Surrogate-model predictions

Within ML-estimated r2SCAN+rVV10, an α-GaGeTe(0001)/cubic MgS(100) stack is found to have an interfacial work of separation of 0.3 J m⁻².